ML estimates for known or invented materials (not simulated directly).

a-Si$_{31.8}$Sr$_{3.1}$O$_{61.8}$N$_{3.3}$
functional: ML-r2SCAN with HSE06's shift
remark: a learned potential made the glass; this method failed a lab check
estimated band gap energy by the Tauc method: 6.54 eV